Compound	Symmetry	System	Method	Remark	Result
non-crystalline Te0.85Sb0.08Se0.07	-	-	ML-r2SCAN+rVV10	a learned potential made the glass	dens. 5.74 g cm⁻³
FH16Si21V	No. 2	-	ML-r2SCAN+rVV10	-	conduction-band effective mass 2.45 m0
tetragonal CsN3(100) covered by cubic VN(100)	-	-	ML-r2SCAN+rVV10	this method failed a lab check	work of separation per unit area 0.51 J/m²
LaCo2F7	P21/c	at 300 K	ML-r2SCAN+U	-	lattice thermal conductivity κ_pure of isotopically pure material 1.79 W/mK
Ga4Bi3RhO11	Fmmm	-	ML-r2SCAN+U	-	effective mass (holes) 2.52 m0
RbLi2ScCl6	R-3	-	ML-r2SCAN+rVV10	-	conduction-band effective mass 11.8 m0
ClCs2F3Pb	No. 38	-	ML-r²SCAN	-	conduction-band effective mass 0.72 m0
1L-PdSe2 in contact with Ru(10-11)	-	-	ML-r2SCAN+rVV10	-	unrelaxed interfacial cleavage energy 4.43 J/m²
amorphous Al57B34Si9 oxide	-	-	ML-r2SCAN+rVV10	a learned potential made the glass	Young's modulus 100 GPa
O6Rh2SiZn	No. 57	-	ML-r²SCAN	-	predicted bandgap 1.46 eV
F6SrZr	No. 166	yttrium dopant on a zirconium site	ML-HSE06	further charges may be stable	(+/0) thermodynamic transition level above the valence band edge 0.58 eV
Ba2K2O6	No. 199	T = 300 K	ML-r²SCAN	-	lattice thermal conductivity κ_pure of isotopically pure material 1.28 W/mK
O4Sn2Zr	No. 135	-	ML-HSE06	-	shear elastic modulus 24.2 GPa
non-crystalline Ta0.89Ti0.11Ox	-	-	ML-r2SCAN+rVV10	a learned potential made the glass	dens. 7.19 g cm⁻³
(111) AlSb2Zr surface	No. 38	-	ML-BEEF-vdW, on RPBE's structures	-	E_ads(O) from BEEF-vdW -1.59 eV
Fe(110) on Sr-ended SrHfO3(101) (orthorhombic perovskite structure)	-	-	ML-r2SCAN+rVV10 with HSE06 band edges	-	n-type Schottky barrier 1.97 eV
(001) Er3Ga8Pd3 surface	No. 71	-	ML-r²SCAN	-	r²SCAN adsorption energy of H -0.33 eV
1L-MoSSe (Se side down) in contact with RhTe2	-	-	ML-r2SCAN+rVV10	-	unrelaxed interfacial cleavage energy 0.32 J/m²
CsInO8Te2	No. 121	-	ML-r²SCAN	-	effective mass (holes) 4.9 m0
(112) C8H19ClGaN surface	No. 2	-	ML-r2SCAN+rVV10	-	specific surface energy 0.11 J/m²
GaTe3Y	No. 36	-	ML-HSE06	-	ion-clamped dielectric constant 7.99
(10-12) BCaPt2 surface	No. 180	-	ML-r²SCAN	-	work function φ 3.66 eV
Au3Ca5	No. 140	neutral vacant gold site, μ_Au at the Au-rich limit	ML-r²SCAN	-	E_f 1.99 eV
K2MnPuS4	No. 10	-	ML-r2SCAN+rVV10	-	conduction-band effective mass 9.8 m0